Calculated results with some random noise added

Compound & Case & Method & Remark & Result \\
\hline
alpha-Al$_{2}$O$_{3}$ & F$_{O}$-La$_{Al}$ associate & approximate DFT-HSE06 & the host may rearrange around F_O–La_Al(+3) & E$_{bind}$ (> 0 is attractive) for (F$_{O}$–La$_{Al}$)$^{•••}$ from F$_{O}^{•}$ + La$_{Al}^{••}$ -0.3 eV \\
monoclinic HfO$_{2}$ & C$_{O}$-Y$_{Hf}$ associate & approximate DFT-HSE06 & - & E$_{bind}$ (> 0 is attractive) for (C$_{O}$–Y$_{Hf}$)′′ from C$_{O}$′ + Y$_{Hf}$′ -0.53 eV \\